Neural-network predictions for possibly hypothetical materials (not simulated directly).

When Hg₃Rh₂O₆ (P-1) is calculated with ML-r2SCAN meta-GGA, the ΔE_f is -0.6 eV per atom.
We ran ML-r2SCAN meta-GGA on YInWO6 (P-31c) and found that its mean κ_lat at 300 K with no phonon–isotope scattering (r2SCAN phonon BTE) is 6 W/mK.
We ran ML-r2SCAN meta-GGA on silver dissolved at low concentration in Nb (niobium) (Pm-3n) and found that its ΔH_sol (elemental solute reference) is 0.5 eV.
When amorphous SiO2/HfO2 with an oxide layer of 75% Li and 25% B is calculated with ML-r2SCAN meta-GGA (remark: a learned potential made the glass; this method failed a lab check; the HfO2 is largely crystalline), the V_th shift is -0.81 V.